Estimates for ideal, clean interfaces

compound; functional; remark; work of separation [J/m²]
Ir(001) coating on ZrN(110); ML-r2SCAN+rVV10; this method has passed no lab check, and failed one on pairs that react; 4.8
P4/mmm MnAl(001) on I41md NbAs(103); ML-r2SCAN+rVV10; -; 2.8
LaScO3(100) [Pnma] covered by Zr(10-11) [P63/mmc]; ML-r2SCAN+rVV10; this method failed a lab check: work of separation; 2.1
YI3(0001) [R-3] covered by NiSi2(111) [Fm-3m]; ML-r2SCAN+rVV10; this method failed a lab check: work of separation; 0.3
Ru(0001) coating on rutile-structured SiO2(110); ML-r2SCAN+rVV10; this method failed a lab check: a work of adhesion's change between two substrates; 1.2
Al3Sc(111) on Si-ended CoSi(111) (FeSi structure); ML-r2SCAN+rVV10; this method has passed no lab check, and failed one on pairs that react; 3.3
CdS(10-10) [P63mc] covered by Zr5Si3(0001) [P63/mcm]; ML-r2SCAN+rVV10; this method failed a lab check: work of separation; 2.5
CrB(010) [Cmcm] covered by ZrH2(101) [I4/mmm]; ML-r2SCAN+rVV10; -; 3.9
ZrRh3(111) [Pm-3m] covered by RuB2(001) [Pmmn]; ML-r2SCAN+rVV10; -; 4.4
FeNi3(110) [Pm-3m] covered by NbSe3(001) [P21/m]; ML-r2SCAN+rVV10; -; 2.5
Ca2PI(0001) [R-3m] covered by Nb3Au(111) [Pm-3n]; ML-r2SCAN+rVV10; this method failed a lab check: work of separation; 0.6
Hf3AlN(001) [Cmcm] covered by Ca(110) [Fm-3m]; ML-r2SCAN+rVV10; -; 1.8
Ba2Nb5O9(001) [P4/mmm] covered by IrSi(101) [Pnma]; ML-r2SCAN+rVV10; -; 1.7
P-3m1 TiTe2(0001) on R-3m RbLaO2(0001); ML-r2SCAN+rVV10; this method failed a lab check: work of separation; 0.4
Pnnm RuP2(010) on I-42d AgGaSe2(103); ML-r2SCAN+rVV10; -; 1.2
Ag2SeO4(001) [Fddd] covered by Ag(100) [Fm-3m]; ML-r2SCAN+rVV10; this method failed a lab check: work of separation; 1.2
ZnO2H2(001) [P212121] covered by HfO2(111) [P21/c]; ML-r2SCAN+rVV10; -; 1.4
Sr3P4(100) [Fdd2] covered by Ag(100) [Fm-3m]; ML-r2SCAN+rVV10; this method failed a lab check: work of separation; 1.3
NdZn(110) [Pm-3m] covered by TiAl3(001) [I4/mmm]; ML-r2SCAN+rVV10; -; 2.5
Nb(110) [Im-3m] covered by ZrTe(10-10) [P-6m2]; ML-r2SCAN+rVV10; -; 2.2
P63/mmc Zn(0001) on Pbam Y4C5(110); ML-r2SCAN+rVV10; -; 1.6
Ba2Nb5O9(001) [P4/mmm] covered by Mo(110) [Im-3m]; ML-r2SCAN+rVV10; -; 1.9
R-3 NiTiO3(0001) on F-43m ZnTe(111)A; ML-r2SCAN+rVV10; -; 1.1
P63/mmc Tc(10-10) on P63/mmc Ru(10-11); ML-r2SCAN+rVV10; -; 5.7
Ag2F(10-10) [P-3m1] covered by Ti3AlN(110) [Pm-3m]; ML-r2SCAN+rVV10; -; 4
MnPS3(001) [C2/m] covered by TmTl(111) [Pm-3m]; ML-r2SCAN+rVV10; this method failed a lab check: work of separation; 1.4
Mo(110) on V2C(111) (ζ-Fe2N structure); ML-r2SCAN+rVV10; this method has passed no lab check, and failed one on pairs that react; 4.5
In2S3(001) [I41/amd] covered by Pd2Ge(10-10) [P-62m]; ML-r2SCAN+rVV10; this method failed a lab check: work of separation; 1
HgCdTe2(112) [P-4m2] [zincblende (110)] covered by Fe4N(110) [Pm-3m]; ML-r2SCAN+rVV10; this method failed a lab check: work of separation; 1.7
Cmmm BiTi8O7(010) on Pnma FeB(110); ML-r2SCAN+rVV10; -; 2.4
P63/mmc WB2(0001) on P63/mcm Zr5Si3(10-10); ML-r2SCAN+rVV10; -; 5
GeAsSe(001) [Pnna] covered by BaSnF6(10-10) [R-3]; ML-r2SCAN+rVV10; -; 0.2